Estimates, from a fitted model

Columns: ML-estimated volume per atom [Å³]; ML-estimated coefficient of thermal conductivity [W/(m K)]; ML-estimated heat of formation [eV/atom]; ML-estimated temperature of fusion [K]; ML-estimated bulk modulus [GPa]
ErFO₃S is 14.52 2.36 -2.77 1071 52
BiI₁₀Sc₃Se is 37.7 0.69 -1.12 912 17
Pca2₁ HMo₂O₁₃Rb₃Zr is 16.78 1.00 -1.96 895 28
In₀.₄₅Cd₀.₄₄Sb₀.₅₆Te₀.₅₅ is 33.1 1.30 -0.27 893 36
AgH₄OV is 8.98 2.01 -0.45 702 47
CaTiO₀.₁Se₂.₉ is 22.9 0.69 -1.63 1286 56
K2In2GeSe6 is 30.2 0.79 -0.87 956 19
O₇Ru₂Tb₂ is 11.97 3.93 -2.50 2017 200
P21/c Rb3Er3As4Se16 is 28.8 0.68 -0.94 954 22
IrMgPr is 21.7 10.4 -0.57 1325 80
Pm-3m GeSr₃ is 39.3 0.80 -0.42 1176 23
Li₂Mo₂SSb₂ is 18.24 2.92 -0.57 1284 67
Al₆AuGd₂Sn₄ is 23.0 17.4 -0.45 1159 73
InSe₈V₅ is 19.94 1.77 -0.85 1439 76
AgAu₃C₆CoN₆ is 17.36 2.00 0.38 630 23
Hf₆N₅O is 11.70 29.2 -2.06 3288 260
GeNaO₄Pr is 14.03 2.38 -2.74 1606 90
O₉Os₂Tm₃ is 11.99 3.27 -2.67 2013 170
H₆In₂O₁₈P₆Sr₃ is 12.95 1.57 -2.20 1041 43
NaO₆SbY₂ is 12.77 2.97 -2.93 2143 120
EuCuBi₀.₉P₀.₁ is 25.8 2.09 -0.63 1232 45
FeH₁₂C₄FO is 8.52 2.22 -0.39 343 14
CoF₇Na₂P is 13.42 1.34 -2.73 712 35
Zr₆.₂₂Mn₀.₇₃Te₂.₀₁O₀.₀₄ is 21.4 5.3 -0.66 1936 110